Values estimated by a neural network for materials that may not exist (not simulated directly).

[ML-r2SCAN with HSE06 band edges] Al2Mo3O12 in Pbcn, Si on Al's site, in the growth that favours it most (remark: further charges may be stable): energy of defect formation with the Fermi level at the gap centre = 0.89 eV
[ML-r2SCAN+rVV10] Ge38Se32Ga30 glass (remark: a learned potential made the glass): Young's modulus = 64 GPa
[ML-DFT-r2SCAN] Y6MoO12(0001) slab in No. 148: E_surf = 0.82 J m-2
[ML-r2SCAN+U] TeV2(PO4)3 in No. 2: hole mass = 12.2 m0
[ML-r2SCAN+rVV10 with HSE06 band edges] Cr(110) on ThO2(110) (fluorite structure): φBn = 2.03 eV
[ML-r2SCAN with HSE06 band edges] Ca(ClO3)2·H2O in No. 15, aluminum on the oxygen site (remark: further charges may be stable): E(0/-) - E_VBM = 4.23 eV
[ML-r2SCAN+rVV10] Pnma ThS2(001) on top of P63mc GaN(11-20) (remark: this method failed a lab check): interface separation energy = 1.19 J m-2
[ML-r2SCAN+rVV10] P63/mcm Ti5Si3(0001) on top of P43212 SiO2(100) (remark: this method failed a lab check): interface separation energy = 3.42 J m-2